- orthorhombic Cs₂Mg₃Se₄ (310) [Ibam]: ML-r2SCAN meta-GGA ionisation energy 4.65 eV
- junction between Rh and Zn₀.₈₇₅Cd₀.₁₂₅S₀.₅Se₀.₃₁₂₅Te₀.₁₈₇₅ grown on Ge(110): ML-HSE06 + SOC (remark: this method failed a lab check) CBO (Zn₀.₈₇₅Cd₀.₁₂₅S₀.₅Se₀.₃₁₂₅Te₀.₁₈₇₅ − Rh) 0.07 eV
- tetragonal HgIn₄P₄S [I4̄]: ML-HSE06 hybrid DFT estimated band-gap energy 1.14 eV
- triclinic La₃NpO₇ [P1̄]: ML-r2SCAN meta-GGA CBM effective mass 17.9 m_e